Estimates, from a fitted model

For each compound: ML-estimated fundamental gap [eV]; ML-estimated Young's modulus E [GPa]; ML-estimated bulk modulus K [GPa]; ML-estimated optical dielectric constant; ML-estimated highest Γ-point phonon frequency [meV]
SrZnSbN3: 2.0, 137, 100, 5.4, 95.8
FeI6Sb: 1.8, 17.0, 12, 6.4, 24.0
AgCs2F7RbSm: 5.2, 42.0, 40, 2.24, 58.1
Sr3Sn0.75Bi2.25Se8: 0.72, 53, 42, 10.8, 26.3
CdDyKTe3: 1.8, 33.1, 22, 6.7, 20.8
AlBaS3Tl: 3.0, 40.3, 30, 5.1, 58.6
Ca2O6SbY: 4.2, 198, 150, 3.62, 90.0
C4CoN4Zn: 4.7, 30.7, 40, 2.61, 277
Eu3LaS4: 1.3, 89, 61, 6.5, 28.2
Bi2Te0.8Se2.2: 0.24, 51, 42, 25.6, 20.2
Cu3As0.8Sb0.2S4: 1.2, 80, 78, 9.8, 45.2
KO8SbTe2: 3.2, 95, 67, 3.81, 106
BrCdH4N3O3S: 4.6, 25.4, 20, 2.94, 393
Cd0.5Ga2.1375Al0.1125Ag0.25Te4: 1.2, 44.8, 33, 8.6, 37.8
Al0.01Ga0.99As0.99Si0.01: 1.4, 110, 74, 10.9, 39.8
AuCl6Cs2Na: 2.0, 21.1, 17, 3.26, 40.7
GdO4Sc2: 4.5, 225, 170, 4.39, 82.4
Cs2Cu2S4Sn: 2.3, 38.8, 27, 4.88, 44.8
Gd0.97Sc0.03H2BrO5: 4.9, 58, 54, 3.29, 244
Cs3Sb0.52Bi1.48Cl9: 2.9, 19.1, 14, 3.55, 37.9
WS1.75Te0.25: 1.8, 99, 60, 11.7, 55.6
K2Te3Zn2: 2.5, 30.6, 23, 5.6, 25.7
BaSe2Zn: 2.7, 61, 44, 5.9, 28.7
AlP0.9As0.1: 2.3, 121, 90, 7.5, 57.0
Zn0.91Sr0.09Se: 2.6, 67, 60, 5.8, 29.1
EuV1.5Nb0.5BiO8 (I41/amd): 2.8, 112, 110, 4.62, 115
BiKS4Sn: 1.7, 34.3, 24, 6.6, 42.7
LaO5: 1.7, 58, 53, 4.10, 152
Mn2CoO5: 1.2, 167, 150, 6.6, 87.3
Al(IO3)3: 4.3, 61, 37, 3.99, 109
AsF17In8O5: 5.0, 78, 80, 2.65, 94.8
Rb0.2Li1.8PbO3: 2.6, 101, 79, 4.35, 76.5